ML-r²SCAN+rVV10 gives La2AsTe (space group P4/mmm, tetragonal) a formation energy of -1.88 eV atom⁻¹. ML-r²SCAN+rVV10 gives lutetium hafnium oxide glass (Hf/(Lu+Hf) = 0.12) (remark: a learned potential made the glass) an elastic modulus (E) of 124 GPa.